Estimates, from a fitted model

Columns: ML-estimated C44 [GPa]; ML-estimated formation enthalpy [eV/at.]; ML-estimated bulk modulus [GPa]; ML-estimated atomic volume [Å³ per atom]; ML-estimated Debye θ [K]
Ba<sub>5</sub>Sb<sub>9</sub>: 22 -0.84 32.5 35.5 180
RbSrF<sub>3</sub>: 16 -3.67 42.7 20.1 290
VGe<sub>2</sub>: 100 -0.17 135 14.89 490
Gd2V2O7: 90 -3.18 191 11.69 480
Sr<sub>3</sub>Mo<sub>2</sub>O<sub>9</sub>: 27 -2.74 72 14.13 350
Ta0.45W0.55: 100 -0.10 259 16.76 310
Mg0.8556Ag0.0744O: 110 -2.79 144 9.87 740
Zn<sub>3</sub>Cu: 60 -0.12 98 13.76 330